lanthanum hafnium zinc nitride (La7HfZnN8) (P2_1/m, #11) / ML-r2SCAN / modulus of rigidity 64 GPa
intermetallic NiHf4Zn (P4/mmm, #123) / ML-r2SCAN / modulus of rigidity 59 GPa
Co4Sb2AsP (Pm, #6) / ML-r2SCAN / modulus of rigidity 82 GPa
barium gallium nitride (BaGaN) (P4/nmm, #129) / ML-r2SCAN / modulus of rigidity 24.2 GPa
Li2PdAl4Pt8O24 (P-1) / ML-r2SCAN / modulus of rigidity 87 GPa
cesium indium gallium selenide (Cs4InGa3Se8) (Cc, #9) / ML-r²SCAN+rVV10 / modulus of rigidity 9.0 GPa
zinc aluminum fluoride (ZnAlF7) (Imma, #74) / ML-r2SCAN / modulus of rigidity 20.4 GPa
TlLa2AlTa2O10 (C2/c, #15) / ML-r2SCAN / modulus of rigidity 45.7 GPa
InGaFeCuRh4 (P4/mmm) / ML-r2SCAN / modulus of rigidity 83 GPa
Sr3NiO (Pm-3m) / ML-r²SCAN+rVV10 / modulus of rigidity 26.0 GPa
mercury magnesium sulfide (HgMg4S5) (P3m1, #156) / ML-r2SCAN / modulus of rigidity 20.0 GPa
Ba2Bi3SbS8 (P31c) / ML-r²SCAN+rVV10 / modulus of rigidity 17.8 GPa